Machine-learning estimates for real and hypothetical materials (not first-principles results):

With ML-r2SCAN+rVV10 shifted to the HSE06 gap, we obtain for Fr2SnBr2F4 [I4/mmm] a n∞ of 1.64. Calculations on CoBiO₃ [Pnma] with ML-r2SCAN shifted to the HSE06 gap yield a n∞ of 2.85. Calculations on RbNa3Br4 [Cmmm] with ML-r2SCAN+rVV10 shifted to the HSE06 gap yield a n∞ of 1.67. Calculations on Li4Ta3NbO12 [R3] with ML-r2SCAN shifted to the HSE06 gap yield a n∞ of 2.10. With ML-r2SCAN+rVV10 shifted to the HSE06 gap, we obtain for TlRbBr₂ [R3̄m] a n∞ of 1.86. Calculations on Cd₂Al₂SbAsS₂ [P1̄] with ML-r2SCAN+rVV10 shifted to the HSE06 gap yield a n∞ of 2.77. With ML-r2SCAN+U+rVV10 shifted to the HSE06 gap, we obtain for Ni₃TaBa₃S₇O₂₉ [Fddd] a n∞ of 1.71. Calculations on SnCoZnF₆ [P312] with ML-r2SCAN+U shifted to the HSE06 gap yield a n∞ of 1.65. With ML-r2SCAN+rVV10 shifted to the HSE06 gap, we obtain for P₁₆H₁₆N₂S₃ [P1̄] a n∞ of 2.19. Calculations on Cu₂CaTe₂ [Fddd] with ML-r2SCAN shifted to the HSE06 gap yield a n∞ of 3.10. With ML-r2SCAN shifted to the HSE06 gap + SOC, we obtain for KTlI2 [R-3m] a n∞ of 2.04. Calculations on Lu₆Ra₄O₁₃ [Iba2] with ML-r2SCAN shifted to the HSE06 gap yield a n∞ of 1.95. Calculations on CoAc₂Cs₂O₅ [I4mm] with ML-r2SCAN shifted to the HSE06 gap yield a n∞ of 1.91. Calculations on Li2V3O5Cl7 [C2/c] with ML-r2SCAN shifted to the HSE06 gap yield a n∞ of 2.04. Calculations on Ti₃Sr₂O₈ [C2/m] with ML-r2SCAN shifted to the HSE06 gap yield a n∞ of 2.04. With ML-r2SCAN+U shifted to the HSE06 gap, we obtain for In₂Sc₆S₃O₉ [Pbcm] a n∞ of 2.30.